According to ML-r2SCAN, Al₂ScCu₃O₆ (space group P6₃/mcm) has a logarithmic derivative of the magnetic moment with respect to volume of 0.27.
At the ML-r2SCAN level, Y₂Si₃Mg (space group Fmmm) shows a fraction of daylight transmitted by a 10-nm-thick film of 26.5 %.
At the ML-r2SCAN+rVV10 level, P-6m2 MoP(0001) on F-43m LiZnN(100) shows a d_min (film–substrate) of 1.98 Å.
According to ML-r2SCAN, MgGa₂La₂ (space group Immm) has a reflectance (λ = 550 nm) of 56.9 %.
According to ML-r2SCAN, Al₂AgMgBa (space group Imm2) has a Debye temp. of 278 K.
According to ML-r2SCAN, VTa₂Na₃O₉ (space group P-1) (300 K) has a heat-capacity-weighted anharmonic linewidth (% of frequency) of 5.30.
At the ML-r2SCAN level, CaAgAuSn (space group F-43m) shows a D(E_F) with spin-orbit interaction of 0.288 per eV per atom.
According to ML-r2SCAN+SOC, Ge₂H₆N₈Pt₄ (space group P-1) has a r²SCAN energy gap with spin-orbit interaction of 0.68 eV.
According to ML-r2SCAN, Pd₆Zn₂Si (space group Pnma) has an elastic constant C12 of 138 GPa.
According to ML-r2SCAN, GaFeNi₂Ca₂ (space group P31m) has an ε″ (interband, 0.5 eV) of 60.
According to ML-r2SCAN+SOC, Na₂GeI₂F₄ (space group I4/mmm) has a r²SCAN energy gap with spin-orbit interaction of 3.00 eV.
According to ML-r2SCAN, Mo₂Y₅O₁₂ (space group C2) (300 K) has a phonon thermal conductivity κ_ph in grains of size 100 nm of 4.6 W m-1 K-1.
According to ML-r2SCAN, MnSbF₅ (space group P2₁/c) has a m_h* (DOS) of 8.4 m_0.
At the ML-r2SCAN+rVV10 level, R-3m PdCoO2(0001) on Pm-3m LiTl(111), fit 2 shows a d_min (film–substrate) of 2.28 Å.
At the ML-r2SCAN+rVV10 level, C₁₂H₈CoN₄ (space group C2/c) shows an elastic constant C44 of 10.8 GPa.
At the ML-r2SCAN+rVV10 with HSE06 band edges level, tetragonal MoSi₂(001)/tetragonal InGaP₂(112) [zincblende (110)] (remark: this method failed a lab check) shows a Φ_Bp of 0.91 eV.